Estimates, from a fitted model

For each compound: ML-estimated longitudinal sound velocity [m/s]; ML-estimated volume per atom [Å³]; ML-estimated formation energy [eV/atom]; ML-estimated coefficient of thermal conductivity [W/(m K)]
Ti2AlS: 7275 15.8 -0.99 22.8
strontium monochloride: 3944 30 -2.07 25.7
CsNa2O3H3: 3738 13.0 -1.46 1.63
Rb0.8Bi0.24Fe1.36SeS: 3284 25 -0.78 1.16
RuPd2C: 5395 12.3 0.04 24.7
Sr0.54Eu0.46S: 4523 27 -2.45 2.75
NaGeBiS4: 3269 24 -0.63 0.78
SbBPt: 4794 16.2 -0.17 18.3
Rb8Cd16.1Cu1.9Sb28: 2906 32 -0.23 0.73
Na0.97Ca0.032Al0.968Mg0.03Si2O6: 8730 10.1 -3.16 5.8
SrSb: 3706 36 -1.07 1.82
Zn2O3 (space group R-3c): 6173 10.4 -1.26 5.3
Cr0.03Mn0.97B2: 8766 7.9 -0.24 42.3
Mn0.5W0.5B2 (space group P63/mmc): 7682 8.4 -0.35 34.9
Ag0.91Ca0.1Al1.09Si2.9O8: 6778 13.2 -2.91 2.28
Mg3Na2C7N12: 6921 11.6 -0.41 5.7